Crystal & Symmetry & System & Method & Remark & Result \\
\hline
Ga$_{3}$Mg$_{6}$N$_{19}$Si$_{9}$ & No. 19 & Vac$_{Ga}$, in the growth that favours it most & ML-r2SCAN with HSE06 band edges & further charges may be stable & defect formation energy with E$_{F}$ halfway between the VBM and CBM 5.86 eV \\
ordered In$_{0.5}$Ga$_{0.5}$As & No. 115 & Vac$_{Ga}$, in the growth that favours it most & ML-r2SCAN+rVV10 with HSE06 band edges & further charges may be stable & defect formation energy with E$_{F}$ halfway between the VBM and CBM 2.24 eV \\
RaZn2(PO4)2 & P21/c & interstitial Zn, in the growth that favours it most & ML-r2SCAN with HSE06 band edges & further charges may be stable & defect formation energy with E$_{F}$ halfway between the VBM and CBM 1.32 eV \\
C$_{7}$Y$_{4}$ & No. 14 & As$_{C}$, in the growth that favours it most & ML-r2SCAN with HSE06 band edges & further charges may be stable & defect formation energy with E$_{F}$ halfway between the VBM and CBM 0.72 eV \\
HfO$_{8}$TeW & No. 5 & K$_{i}$ & an ML model of the study of a defect (r2SCAN, against HSE06's band edges) & further charges may be stable & mid-gap defect formation energy in the most favourable chemical-potential limit 1.05 eV \\
BaCsCuO$_{2}$ & No. 62 & Cu$_{Ba}$, in the growth that favours it most & ML-r2SCAN with HSE06 band edges & further charges may be stable & defect formation energy with E$_{F}$ halfway between the VBM and CBM 1.08 eV \\
Ag2CdSiTe4 & I-42m & Li on Cd's site, in the growth that favours it most & ML-r2SCAN+rVV10 with HSE06 band edges & further charges may be stable & defect formation energy with E$_{F}$ halfway between the VBM and CBM 0.00 eV \\
CdPtF6 & R-3 & F vacancy, in the growth that favours it most & ML-r2SCAN with HSE06 band edges & further charges may be stable & defect formation energy with E$_{F}$ halfway between the VBM and CBM 1.37 eV \\
SbSiTe3 & R-3, No. 148 & carbon at the tellurium position (CTe), Δμ at the growth limit of lowest defect ΔHf & ML-r2SCAN+rVV10 with HSE06 band edges & further charges may be stable & defect formation energy with E$_{F}$ halfway between the VBM and CBM 3.36 eV \\
Cu$_{2}$GeSe$_{4}$Zn & No. 121 & N$_{Se}$, in the growth that favours it most & ML-r2SCAN with HSE06 band edges & further charges may be stable & defect formation energy with E$_{F}$ halfway between the VBM and CBM 2.55 eV \\
MgO$_{3}$Si & No. 15 & Li$_{Mg}$, in the growth that favours it most & ML-r2SCAN with HSE06 band edges & further charges may be stable & defect formation energy with E$_{F}$ halfway between the VBM and CBM -0.07 eV \\
Ag$_{2}$GeSeTe$_{2}$ & No. 36 & Ni$_{i}$ & an ML model of the study of a defect (r2SCAN+rVV10, against HSE06's band edges) & further charges may be stable & mid-gap defect formation energy in the most favourable chemical-potential limit 1.36 eV \\
Ba3SrO4 & Cmmm & Y on Sr's site, in the growth that favours it most & ML-r2SCAN with HSE06 band edges & further charges may be stable & defect formation energy with E$_{F}$ halfway between the VBM and CBM -1.47 eV \\
MgHg3Te4 & P-43m & interstitial Te, in the growth that favours it most & ML-r2SCAN+rVV10 with HSE06 band edges & further charges may be stable & defect formation energy with E$_{F}$ halfway between the VBM and CBM 1.57 eV \\
InMgP & No. 82 & P$_{i}$, in the growth that favours it most & ML-r2SCAN with HSE06 band edges & further charges may be stable & defect formation energy with E$_{F}$ halfway between the VBM and CBM 1.72 eV \\
Cd$_{3}$SSe$_{2}$ & No. 9 & Li$_{Cd}$, in the growth that favours it most & ML-r2SCAN+rVV10 with HSE06 band edges & further charges may be stable & defect formation energy with E$_{F}$ halfway between the VBM and CBM 0.44 eV \\
As$_{2}$MgSr$_{2}$ & No. 36 & Si$_{As}$, in the growth that favours it most & ML-r2SCAN+rVV10 with HSE06 band edges & further charges may be stable & defect formation energy with E$_{F}$ halfway between the VBM and CBM 0.96 eV \\
SSr$_{3}$Te$_{2}$ & No. 156 & Li$_{Sr}$ & an ML model of the study of a defect (r2SCAN+rVV10, against HSE06's band edges) & further charges may be stable & mid-gap defect formation energy in the most favourable chemical-potential limit 0.44 eV \\
AlNaO$_{6}$Si$_{2}$ & No. 15 & Na$_{Al}$, in the growth that favours it most & ML-r2SCAN with HSE06 band edges & further charges may be stable & defect formation energy with E$_{F}$ halfway between the VBM and CBM 0.98 eV \\
IrP2 & P21/c & S on P's site, in the growth that favours it most & ML-r2SCAN with HSE06 band edges & further charges may be stable & defect formation energy with E$_{F}$ halfway between the VBM and CBM 0.43 eV \\
CsSmS2 & P63/mmc & H on S's site & an ML model of the study of a defect (r2SCAN+rVV10, against HSE06's band edges) & further charges may be stable & mid-gap defect formation energy in the most favourable chemical-potential limit 0.67 eV \\
ordered In$_{0.25}$Al$_{0.75}$As & No. 215 & Co$_{Al}$ & an ML model of the study of a defect (r2SCAN, against HSE06's band edges) & further charges may be stable & mid-gap defect formation energy in the most favourable chemical-potential limit 1.10 eV \\
ordered ZnSe$_{0.875}$S$_{0.125}$ & No. 216 & Te$_{S}$ & an ML model of the study of a defect (r2SCAN, against HSE06's band edges, with one trapped carrier's self-interaction removed) & further charges may be stable & mid-gap defect formation energy in the most favourable chemical-potential limit 0.10 eV \\
Mg$_{3}$O$_{8}$V$_{2}$ & No. 166 & Cl$_{O}$, in the growth that favours it most & ML-r2SCAN with HSE06 band edges & further charges may be stable & defect formation energy with E$_{F}$ halfway between the VBM and CBM 1.34 eV \\
CuGeS$_{7}$Y$_{3}$ & No. 173 & La$_{S}$, in the growth that favours it most & ML-r2SCAN with HSE06 band edges & further charges may be stable & defect formation energy with E$_{F}$ halfway between the VBM and CBM 3.95 eV \\
BBiO$_{3}$ & No. 161 & O$_{i}$, in the growth that favours it most & ML-r2SCAN with HSE06 band edges & further charges may be stable & defect formation energy with E$_{F}$ halfway between the VBM and CBM 1.50 eV \\
Cu$_{6}$GeS$_{8}$W & No. 216 & W$_{S}$ & an ML model of the study of a defect (r2SCAN+rVV10, against HSE06's band edges) & further charges may be stable & mid-gap defect formation energy in the most favourable chemical-potential limit 5.70 eV \\
ordered CuIn$_{0.5}$Al$_{0.5}$S$_{2}$ & No. 82 & Mg$_{Cu}$, in the growth that favours it most & ML-r2SCAN with HSE06 band edges & further charges may be stable & defect formation energy with E$_{F}$ halfway between the VBM and CBM 0.37 eV \\
K$_{3}$O$_{14}$V$_{5}$ & No. 157 & Va$_{K}$ & an ML model of the study of a defect (r2SCAN+rVV10, against HSE06's band edges) & further charges may be stable & mid-gap defect formation energy in the most favourable chemical-potential limit 1.30 eV \\
Mg2V4GaIrO15 & P21/c & interstitial V, in the growth that favours it most & ML-r2SCAN with HSE06 band edges & further charges may be stable & defect formation energy with E$_{F}$ halfway between the VBM and CBM 3.03 eV \\
Au$_{2}$BaS$_{4}$Sn & No. 20 & La$_{Ba}$, in the growth that favours it most & ML-r2SCAN+rVV10 with HSE06 band edges & further charges may be stable & defect formation energy with E$_{F}$ halfway between the VBM and CBM 1.07 eV \\
Al$_{4}$BeS$_{13}$Si$_{2}$Tl$_{4}$ & No. 120 & Cl$_{S}$ & an ML model of the study of a defect (r2SCAN, against HSE06's band edges, with one trapped carrier's self-interaction removed) & further charges may be stable & mid-gap defect formation energy in the most favourable chemical-potential limit 0.59 eV \\